# A fitted model's guesses for real and hypothetical materials

crystal, symmetry, method, v_m [km s⁻¹]
lanthanum rhodium silicide (La3Rh3Si2), Pnma, ML-r2SCAN, 2.08
Hf2BiAs, P63/mmc, ML-r2SCAN, 2.54
ordered IrAl0.8Ga0.2, P4/mmm, ML-r2SCAN, 3.12
Ca-In-Mo-Pt compound Ca8In2MoPt, Pmn2_1, ML-r2SCAN, 2.30
Cs2RbZr3Np3O15, Cmcm, ML-r2SCAN, 2.69
yttrium gold selenide (Y4AuSe2), Cmcm, ML-r2SCAN, 2.68
Tm-Sn-Zn compound TmSnZn, Pnma, ML-r2SCAN, 2.31
Sr2CaGe2N2, P2_1/m, ML-r2SCAN, 3.15
Y-Ir-Tl compound Y2IrTl8, P4/mmm, ML-r2SCAN, 1.50
Zr-Co-Cu compound ZrCoCu2, P-1, ML-r2SCAN, 2.83
Zr3Sc2Mn4In3As3, I4mm, ML-r2SCAN, 3.14
In-Cu-Pd-Au compound In9Cu3Pd10Au2, Cmmm, ML-r2SCAN, 1.92
LaZrAl6, P-6m2, ML-r2SCAN, 3.85
radium indium phosphide (Ra3InP3), Cmce, ML-r2SCAN+rVV10, 1.96
Ca-Ag-Zn-Ga compound Ca2Ag4ZnGa3, P-4m2, ML-r2SCAN, 1.77
La-Sc-Ga compound La3ScGa4, P4/mmm, ML-r2SCAN, 2.49
niobium nickel selenide (NbNi3Se5), R-3m, ML-r2SCAN+rVV10, 2.39
hafnium ruthenium germanide (Hf3Ru4Ge), R-3m, ML-r2SCAN, 3.23
LaScAg6Se6, P-1, ML-r2SCAN, 1.75
In-Ag-Sn compound In3Ag4Sn21, C222, ML-r2SCAN, 1.64
SrSb2Mo3Au, C2, ML-r2SCAN+rVV10, 2.29
HfGeRh, Imma, ML-r2SCAN, 2.98
La3MgTi3RuC4N6, P63/m, ML-r2SCAN, 3.79
Zr2Sc4Sb3P2, R-3m, ML-r2SCAN, 3.52
Hf2ZnGeSb3Au3, P-4m2, ML-r2SCAN+rVV10, 1.98
Ti3Nb4AgC2S2, P-6m2, ML-r2SCAN, 4.03
Ti4Ta3Mo4, C2/m, ML-r2SCAN, 2.78
Li2NiGeO4, Pmn2_1, ML-r2SCAN, 3.76
strontium silver telluride (SrAgTe2), I4/mmm, ML-r2SCAN+rVV10, 1.94
scandium magnesium zirconium nitride (Sc4MgZr3N8), R-3m, ML-r2SCAN, 6.25
C12H10Cl3N2Sb, P-3, ML-r2SCAN+rVV10, 2.16
Th-Al compound Th3Al, P6_3/mmc, ML-r2SCAN, 1.92